Estimates for ideal, clean interfaces

## TaN(11-20) (P-6m2) on top of hexagonal Nb5N6(10-12)
estimated r2SCAN+rVV10 results
work of separation W_sep: 2.76 J/m²

## cubic NbRh3(100) on top of monoclinic LiTa3O8(110)
estimated r2SCAN+rVV10 results
remark: this method failed a lab check: work of separation
work of separation W_sep: 1.18 J/m²

## Ni(111) bonded to Mo-terminated A15-structured Mo3Si(001)
estimated r2SCAN+rVV10 results
remark: this method has passed no lab check, and failed one on pairs that react
work of separation W_sep: 3.89 J/m²

## hexagonal YCo5(0001) on top of rhombohedral SnSb2Te4(0001)
estimated r2SCAN+rVV10 results
remark: this method failed a lab check: work of separation
work of separation W_sep: 1.58 J/m²

## tetragonal VNi3(112) on top of hexagonal Sr(0001)
estimated r2SCAN+rVV10 results
work of separation W_sep: 2.38 J/m²

## rhombohedral RbTbSe2(10-14) on top of tetragonal Sr4P2O(101)
estimated r2SCAN+rVV10 results
work of separation W_sep: 0.77 J/m²

## hexagonal Nb5N6(10-10) on top of cubic BAs(110)
estimated r2SCAN+rVV10 results
remark: this method failed a lab check: work of separation
work of separation W_sep: 2.37 J/m²

## Cmcm LaRh(010) on Pm-3n W(100)
estimated r2SCAN+rVV10 results
work of separation W_sep: 3.1 J/m²

## hexagonal BaAg5(0001) on top of trigonal ZrS2(0001)
estimated r2SCAN+rVV10 results
remark: this method failed a lab check: work of separation
work of separation W_sep: 0.97 J/m²

## P-6m2 MoP(0001) on I4/mmm Bi2O2Se(101)
estimated r2SCAN+rVV10 results
remark: this method failed a lab check: work of separation
work of separation W_sep: 3.23 J/m²

## Pm-3m Ni3Ge(110) on P-62m Pt2Ge(10-10)
estimated r2SCAN+rVV10 results
work of separation W_sep: 3.87 J/m²

## P4/mmm TiAl(110) on Fm-3m PtSn2(111)
estimated r2SCAN+rVV10 results
work of separation W_sep: 1.89 J/m²

## Sb(0001) bonded to HfO2(001) (tetragonal zirconia type)
estimated r2SCAN+rVV10 results
remark: this method failed a lab check: a work of adhesion's change between two substrates
work of separation W_sep: 0.33 J/m²

## cubic ScPd3(111) on top of cubic Co2MnGe(100)
estimated r2SCAN+rVV10 results
work of separation W_sep: 3.86 J/m²

## orthorhombic Pd3Te2(010) on top of cubic LiF(100)
estimated r2SCAN+rVV10 results
remark: this method failed a lab check: work of separation
work of separation W_sep: 0.36 J/m²

## hexagonal Er(10-10) on top of cubic Ac(111)
estimated r2SCAN+rVV10 results
work of separation W_sep: 1.81 J/m²